A fitted model's guesses:

LaZn(111) grown on TaNi2(110) / ML-r2SCAN+rVV10 / contact potential: -1.35 eV
IrGe4(10-11) grown on RuAl(110) / ML-r2SCAN+rVV10 / contact potential: -0.21 eV
TiSi2(001) [Fddd] grown on AlB2(10-12) / ML-r2SCAN+rVV10 / contact potential: -1.16 eV
Li(100) grown on TiSe(10-10) / ML-r2SCAN+rVV10 / contact potential: -0.97 eV
NbSi2(10-11) grown on V(110) / ML-r2SCAN+rVV10 / contact potential: -0.27 eV
I41/amd Sn(100) on P-6m2 MoP(10-11) / ML-r2SCAN+rVV10 / contact potential: -0.26 eV
P-6m2 WC(10-11) on Cmmm BiZr8O7(010) / ML-r2SCAN+rVV10 / contact potential: 1.11 eV
Nb3Sn(110) grown on bcc W(100), fit 4 / ML-r2SCAN+rVV10 / contact potential: -0.65 eV
R3m NiS(11-20) on Fm-3m ZrC(100) / ML-r2SCAN+rVV10 / contact potential: 1.51 eV
YPd3(100) grown on TaSi2(10-11) / ML-r2SCAN+rVV10 / contact potential: 0.11 eV
Nb5Te4(100) grown on AuZn(100) / ML-r2SCAN+rVV10 / contact potential: -0.39 eV
Os(10-10) grown on PtCoO2(01-12) / ML-r2SCAN+rVV10 / contact potential: 0.13 eV
P21/c Co2Al9(001) on P63/mmc Tb(0001) / ML-r2SCAN+rVV10 / contact potential: 1.01 eV
Re(0001) grown on TiAl3(001) / ML-r2SCAN+rVV10 / contact potential: 0.66 eV
BaNb7O9(001) grown on HfSi(110) / ML-r2SCAN+rVV10 / contact potential: -0.80 eV
Pm-3m NdZn(111) on C2/m NbSb2(10-1) / ML-r2SCAN+rVV10 / contact potential: -1.91 eV
SmRh(100) grown on LaPd3(100) / ML-r2SCAN+rVV10 / contact potential: -0.61 eV
RuO2(110) grown on HfTe2(0001) / ML-r2SCAN+rVV10 / contact potential: 0.71 eV
Fm-3m Al(110) on P4132 Mo3Al2C(110) / ML-r2SCAN+rVV10 / contact potential: -0.05 eV
NdSe(100) grown on MoP(10-11) / ML-r2SCAN+rVV10 / contact potential: -1.83 eV
Sn(110) grown on PtSi(101) / ML-r2SCAN+rVV10 / contact potential: -0.57 eV
MnIr(110) grown on Al(100) / ML-r2SCAN+rVV10 / contact potential: 0.52 eV
Cr2AlC(0001) grown on MoP(10-10) / ML-r2SCAN+rVV10 / contact potential: -0.68 eV
LaCuO3(11-20) grown on ZrRh3(111) / ML-r2SCAN+rVV10 / contact potential: 1.68 eV